Estimates from a network trained on simulations for possibly hypothetical materials:

## HoRaAsH2 (Cmcm)
ML-r²SCAN + SOC results
conduction spin splitting coefficient α: 0.0000 eV Å

## AlAg2NaF6 (R-3)
ML-r²SCAN + SOC results
conduction spin splitting coefficient α: 0.0000 eV Å

## CaZnTeO5 (Pbca)
ML-r²SCAN + SOC results
conduction spin splitting coefficient α: 0.0000 eV Å

## ScLiBaTe3 (Cmcm)
ML-r²SCAN + SOC results
conduction spin splitting coefficient α: 0.0000 eV Å

## CaBa2SbAs (P21/m)
ML-r²SCAN + SOC results
conduction spin splitting coefficient α: 0.0000 eV Å

## Cu2Rb12Te2O15 (Cmmm)
ML-r²SCAN + SOC results
conduction spin splitting coefficient α: 0.0000 eV Å

## Be4MgCa3O8 (I41/a)
ML-r²SCAN + SOC results
conduction spin splitting coefficient α: 0.0000 eV Å

## Si32H16I2GeN8 (P-1)
ML-r²SCAN + SOC results
conduction spin splitting coefficient α: 0.0000 eV Å

## C11H10Cl2N2O4 (P-1)
ML-r²SCAN + SOC results
conduction spin splitting coefficient α: 0.0000 eV Å

## Fr2GaAlSe4 (C2)
ML-r²SCAN + SOC results
conduction spin splitting coefficient α: 0.0878 eV Å

## K2SeBr4 (Pnn2)
ML-r²SCAN + SOC results
conduction spin splitting coefficient α: 0.1123 eV Å

## C17H21ClO (P-1)
ML-r²SCAN + SOC results
conduction spin splitting coefficient α: 0.0000 eV Å

## ZrRbKH2F4 (P-1)
ML-r²SCAN + SOC results
conduction spin splitting coefficient α: 0.0000 eV Å

## PbS2 (C2/m)
ML-r²SCAN + SOC results
conduction spin splitting coefficient α: 0.0000 eV Å

## SbAsSe3 (P21/c)
ML-r²SCAN + SOC results
conduction spin splitting coefficient α: 0.0000 eV Å

## CuLi3O2F2 (C2/m)
ML-r²SCAN + SOC results
conduction spin splitting coefficient α: 0.0000 eV Å